Surrogate-model predictions for materials that may not exist:

1. CuCaNiTeO6 in No. 73: ML-r2SCAN shear modulus μ 63 GPa